Crystal  Symmetry  Theory  I_IR of the strongest band [km/mol]
Rb6MnTe4  P63mc, no. 186  ML-r2SCAN+rVV10 and HSE06  221
Sr2La2O5  P21/c, no. 14  ML-r2SCAN  1170
Ca2Bi2O2S3  C2/m, no. 12  ML-r2SCAN  1821
ZrTa(VO4)3  R3c  ML-r2SCAN  9495
CsMg(CO3)F  P-62m  ML-r2SCAN  2304
B14H10MnN6Ni  C2/m  ML-r2SCAN+rVV10 and HSE06  1455
CuReO2(CO3)  P63/mmc, no. 194  ML-r2SCAN and HSE06  3759
B5As2P3Se8S12  P-1  ML-r2SCAN+rVV10 and r2SCAN  1649
K2Na2CeS4  P21, no. 4  ML-r2SCAN+rVV10 and r2SCAN  575
La7YCu6W2O24  P63/mmc, no. 194  ML-r2SCAN+U and HSE06  5886
K2AgAuH6  I4/mmm, no. 139  ML-r2SCAN  5244
CsYTe2  R-3m  ML-r2SCAN+rVV10 and r2SCAN  571
RuAs2  Pnnm  ML-r2SCAN  783
In2GeTe4  I-4, no. 82  ML-r2SCAN+rVV10 and r2SCAN  376
Sc15GdO24  C2, no. 5  ML-r2SCAN and HSE06  5129
Fr3PoWF11  P-1, no. 2  ML-r2SCAN+U and HSE06  875
Bi3InS6  R3m, no. 160  ML-r2SCAN+rVV10 and r2SCAN  3171
CaCrSF5  P1, no. 1  ML-r2SCAN+U and HSE06  499
AuAl5Te8  P-42m  ML-r2SCAN+rVV10 and r2SCAN  1602
Zn2Pt3O8  C2/m, no. 12  ML-r2SCAN  1401
Hg2Pd3O8  C2/m, no. 12  ML-r2SCAN  1743
La3SbO7  P-1, no. 2  ML-r2SCAN  1131
K3Na3AlO4F  P63mc, no. 186  ML-r2SCAN  891
YNb3(SbO4)6  R3  ML-r2SCAN  7263